Estimates, from a fitted model

Columns: ML-estimated lattice thermal conductivity [W/(m K)]; ML-estimated volume per atom [Å³]
Al1 Mg2 Na1 S4 = 3.83, 21.2
As4Na8Zr = 1.00, 25.1
Bi5 Hf2 = 1.46, 27.9
Bi1 Ge1 Se3 = 1.05, 27.0
As3 Gd1 Si3 = 5.0, 21.3
GaSb$_{0.98}$Si$_{0.02}$ = 16.0, 28.4
La0.801Ce0.089Fe4Sb12.02 = 1.44, 22.4
Ga2 Pd2 Sr1 = 2.57, 20.1